Neural-network predictions for known or invented materials (not calculations):

Calculations on WSb7Te16F48 in Ibam with ML-r²SCAN+rVV10 yield an estimated band gap of 0.00 eV. Calculations on the (011) surface of Sc4AsSe3O3 in Pma2 with ML-DFT (r2SCAN) yield a work function of 4.69 eV. With ML-DFT (r2SCAN), we obtain for a Mo₃Ga gate electrode on amorphous Al₂O₃ (remark: a learned potential made the glass; this method failed a lab check) an effective work function of 4.07 eV. Calculations on amorphous Si71H29 at 1.720 g/cm³ with ML-r²SCAN+rVV10 (remark: a learned potential made the glass) yield a Young's modulus of 50.9 GPa. With ML-DFT (r2SCAN), we obtain for AlN (000-1) contacted by WB₂ an interface energy of 1.90 J/m². Calculations on Sc3RuC4 on AlAs(110) with ML-DFT (r2SCAN) yield an interface energy of 0.09 J/m². Calculations on Ba₇IrMn₇Sn₇Te₃ in No. 15 with ML-DFT (r2SCAN) yield a bulk modulus of 39.3 GPa. With ML-DFT (r2SCAN), we obtain for K₂O₁₄Se₂U₃ in No. 2 an electronic permittivity of 3.36. With ML-DFT (r2SCAN), we obtain for a (013) slab of Ag₂F₇GaSr in No. 74 a surface energy of 0.51 J/m2. With ML-hybrid DFT (HSE06), we obtain for Cd₂F₁₂MnO₄S₂ in No. 43 an estimated band gap of 4.73 eV. Calculations on a film of orthorhombic Pd₃S (001) on tetragonal PbClF (001) with ML-r²SCAN+rVV10 (remark: this method failed a lab check) yield a work of separation of 0.76 J/m². Calculations on Ta3B4 in Immm with ML-r²SCAN, quasi-harmonic to first order yield a mean linear thermal expansion at 300 K by r2SCAN of 5.2 10⁻⁶/K. Calculations on AgLu₂Zn in No. 225 with ML-DFT (r2SCAN) yield a plasma energy in r2SCAN of 5.02 eV. With ML-DFT (r2SCAN), we obtain for a (100) slab of BaGe₂Sb₄ in No. 136 a work function of 3.92 eV. With ML-r²SCAN with HSE06's shift, we obtain for 52K₂O–48Al₂O₃ glass (mol%) (remark: a learned potential made the glass; this method failed a lab check) an estimated Tauc gap of 4.41 eV. Calculations on EuGe₂Ir in No. 63 with ML-DFT (r2SCAN) yield a shear modulus of 34.3 GPa. With ML-hybrid DFT (HSE06), we obtain for the (210) surface of Li3BiS3 in P213 (from the bulk band edges) an ionization energy of 5.99 eV. Calculations on Pnma BiF3(100) on P63/mmc MoSe2(0001) with ML-r²SCAN+rVV10 (remark: this method failed a lab check) yield a work of separation of 0.27 J/m². With ML-DFT (r2SCAN), we obtain for the (100) surface of Mg2Nb2O7 in C2/m an ionization energy of 7.66 eV. With ML-DFT (r2SCAN), we obtain for a dilute Si solute in Cu in Fm-3m a heat of solution from its element of -0.22 eV. With ML-DFT (r2SCAN), we obtain for AuCoV in No. 194 a plasma frequency of 2.99 eV. Calculations on Al₆Mn₃Sb₅Se₁₁Te₄ in No. 12 (at a temperature of 300 K) with ML-r²SCAN+rVV10 yield an isotopically pure lattice thermal conductivity of 2.40 W/(m K). Calculations on amorphous Nb65Zr21Al14 oxide with ML-r²SCAN with HSE06's shift (remark: a learned potential made the glass; this method failed a lab check) yield an estimated Tauc gap of 4.27 eV. Calculations on the In₀.₁₈₇₅Al₀.₅₆₂₅Ga₀.₂₅Sb/GaAs heterojunction, coherently strained to (001)-oriented GaSb with ML-HSE06 with spin–orbit coupling (remark: this method failed a lab check) yield an electron barrier from the first layer into the second of -1.15 eV. Calculations on the amorphous SiO₂/HfO₂ interface modified by an oxide layer of 50 at.% Al and 50 at.% Na on a cation basis with ML-DFT (r2SCAN) (remark: a learned potential made the glass; this method failed a lab check; the HfO2 is largely crystalline) yield a threshold shift of -0.846 V. Calculations on CCr₂Ga₂ in No. 164 with ML-DFT (r2SCAN) yield a formation energy of -0.04 eV/atom. Calculations on Cd and Ba on each other's sites in BaCd3Se4 in P-43m (charge: 0) with ML-r²SCAN+rVV10 yield an energy to exchange two nearby atoms of 1.02 eV. With ML-HSE06 with spin–orbit coupling, we obtain for the Zn₀.₁₂₅Mg₀.₈₇₅S₀.₈₁₂₅Te₀.₁₈₇₅/GaAsP (25% P) heterojunction, coherently strained to (110)-oriented In₀.₆₈₇₅Al₀.₃₁₂₅P (remark: this method failed a lab check) an electron barrier from the first layer into the second of -0.58 eV. Calculations on double-layer V₂CS₂ with ML-r²SCAN+rVV10 (remark: this method failed a lab check) yield a work of separation of 0.401 J/m². Calculations on a film of cubic ZnSe (110) on rhombohedral RbNdO₂ (10-14) with ML-r²SCAN+rVV10 (remark: this method failed a lab check) yield a work of separation of 0.55 J/m². Calculations on Nb₄O₁₇Tc₂ in No. 150 with ML-DFT (r2SCAN) yield a mean lattice thermal conductivity with one isotope of each element at 300 K by the Boltzmann equation in r2SCAN of 1.50 W/(m K). Calculations on AuMn₃P₇Pd₂₅ in No. 87 with ML-DFT (r2SCAN) yield a formation energy of -0.48 eV/atom.